Machine-learning estimates, not calculations

ML-r²SCAN+rVV10 predicts that pyrite-type PdAs₂(100) on top of cubic BaZrO₃(100) (remark: this method failed a lab check: work of separation) has an ideal work of separation of 0.84 J m⁻².
ML-r²SCAN+rVV10 predicts that rock salt-type HfN(001) covered by La(111) (remark: this method has passed no lab check, and failed one on pairs that react) has an ideal work of separation of 2.28 J m⁻².
ML-r²SCAN+rVV10 gives Cmcm SrSn(001) on Pmn21 AgCu2PS4(010) (remark: this method failed a lab check: work of separation) an ideal work of separation of 0.85 J m⁻².
ML-r²SCAN+rVV10 predicts that I222 Ag2BaSnS4(100) on Immm Sr2PdO3(001) has an ideal work of separation of 0.42 J m⁻².
ML-r²SCAN+rVV10 predicts that matlockite-type BaHCl(001) on top of orthorhombic CaCl₂(100) has an ideal work of separation of 0.24 J m⁻².
ML-r²SCAN+rVV10 predicts that L12 PaIr₃(110) on top of cubic ScPt₃(111) has an ideal work of separation of 4.3 J m⁻².
ML-r²SCAN+rVV10 gives orthorhombic FeB(001) on top of hexagonal WC(101̄1) an ideal work of separation of 4.01 J m⁻².
ML-r²SCAN+rVV10 predicts that trirutile MgSb₂O₆(001) on top of cubic KBr(100) has an ideal work of separation of 0.86 J m⁻².
ML-r²SCAN+rVV10 gives Pd(001) on PtSi(111) (MnP structure) (remark: this method has passed no lab check, and failed one on pairs that react) an ideal work of separation of 3.68 J m⁻².
ML-r²SCAN+rVV10 predicts that β-Co(111) on top of zinc-blende BN(111)A (remark: this method failed a lab check: work of separation) has an ideal work of separation of 3.77 J m⁻².
ML-r²SCAN+rVV10 gives cubic BaZrO₃(110) on top of orthorhombic GdAlO₃(100) an ideal work of separation of 1.79 J m⁻².
ML-r²SCAN+rVV10 predicts that antifluorite Be₂C(111) on top of trigonal CaMg₂N₂(0001) has an ideal work of separation of 0.75 J m⁻².
ML-r²SCAN+rVV10 gives orthorhombic ZnCl₂(010) on top of cubic BP(110) an ideal work of separation of 0.56 J m⁻².
ML-r²SCAN+rVV10 predicts that bct In(110) on top of rhombohedral Ti₂O₃(0001) has an ideal work of separation of 1.48 J m⁻².
ML-r²SCAN+rVV10 predicts that R-3m Sb(0001) on Pm-3m Ni3Si(111) has an ideal work of separation of 1.58 J m⁻².
ML-r²SCAN+rVV10 gives cubic YP(100) on top of face-centered cubic Al(100) an ideal work of separation of 1.13 J m⁻².
ML-r²SCAN+rVV10 gives orthorhombic Ir₃Si₄(100) on top of orthorhombic RuAs₂(010) (remark: this method failed a lab check: work of separation) an ideal work of separation of 1.97 J m⁻².
ML-r²SCAN+rVV10 gives antifluorite Ir₂P(110) on top of CsCl-type TiTc(110) an ideal work of separation of 4.93 J m⁻².
ML-r²SCAN+rVV10 predicts that cubic Nb₃Ge(110) on top of cubic PbS(111) (remark: this method failed a lab check: work of separation) has an ideal work of separation of 2.71 J m⁻².
ML-r²SCAN+rVV10 predicts that hexagonal Mg(101̄1) on top of trigonal BaMg₂P₂(0001) (remark: this method failed a lab check: work of separation) has an ideal work of separation of 0.76 J m⁻².
ML-r²SCAN+rVV10 predicts that trigonal GeO₂(101̄1) on top of zinc-blende BN(110) has an ideal work of separation of 1.53 J m⁻².
ML-r²SCAN+rVV10 gives hexagonal TaS₂(0001) on top of tetragonal NbPd₃(001) an ideal work of separation of 2.46 J m⁻².
ML-r²SCAN+rVV10 gives tetragonal FeNi(001) on top of hexagonal Zr(101̄0) an ideal work of separation of 3.65 J m⁻².
ML-r²SCAN+rVV10 predicts that wurtzite-type ZnO(112̄0) covered by AgMg(110) (remark: this method failed a lab check: a work of adhesion's change between two substrates) has an ideal work of separation of 1.69 J m⁻².
ML-r²SCAN+rVV10 gives pyrite-type PtAs₂(100) on top of rhombohedral KLaS₂(101̄4) an ideal work of separation of 0.65 J m⁻².
ML-r²SCAN+rVV10 gives tetragonal SnO(001) on top of tetragonal Si₃Ge(110) [diamond structure (100)] an ideal work of separation of 0.97 J m⁻².
ML-r²SCAN+rVV10 predicts that CrSi2-type TaGe₂(0001) on top of TiSi₂(001) [Fddd] has an ideal work of separation of 4.39 J m⁻².
ML-r²SCAN+rVV10 predicts that orthorhombic AuSn₄(110) on top of hexagonal La(0001) has an ideal work of separation of 2.68 J m⁻².
ML-r²SCAN+rVV10 predicts that cubic FeRh(110) on top of cubic C(110) (remark: this method failed a lab check: work of separation) has an ideal work of separation of 4.23 J m⁻².
ML-r²SCAN+rVV10 gives FeSi-type PdGa(111) on top of B2 HoHg(111) an ideal work of separation of 3.09 J m⁻².
ML-r²SCAN+rVV10 predicts that cubic LaS(100) on top of B3 BeTe(100) (remark: this method failed a lab check: work of separation) has an ideal work of separation of 1.27 J m⁻².
ML-r²SCAN+rVV10 gives ζ-Fe2N-type V₂C(111) on top of CsCl-type HoRh(100) an ideal work of separation of 4.45 J m⁻².